Machine-learning estimates, not calculations

{"compound": "SiC", "space_group": "P63mc", "system": "Sr substituting Si and migrating via a Si vacancy, q = +2, 4H", "method": "ML-estimated r2SCAN", "diffusion barrier [eV]": 5.02}
{"compound": "CdTe", "space_group": "F-43m", "system": "+2 state of Be interstitial, zinc-blende", "method": "ML-predicted HSE06", "migration barrier [eV]": 0.73}
{"compound": "tetragonal ZrO2", "system": "interstitial Au atom, q = -1", "method": "estimated r2SCAN", "energy barrier for diffusion (excluding formation) [eV]": 1.31}
{"compound": "α-Al2O3", "system": "interstitially diffusing Ta in the +3 charge state", "method": "ML-predicted r2SCAN", "migration barrier [eV]": 3.49}
{"compound": "HfO2", "space_group": "Pca21", "system": "vacancy-mediated In diffusion, polar orthorhombic, on Hf's site, paired with a vacancy of Hf, charge -5", "method": "estimated r2SCAN", "migration enthalpy [eV]": 2.41}
{"compound": "ZnSe", "space_group": "F-43m", "system": "vacancy-mediated C diffusion, zinc-blende, on Se's site, paired with a vacancy of Se, charge +2", "method": "ML-estimated r2SCAN", "kinetic barrier to long-range diffusion [eV]": 1.72}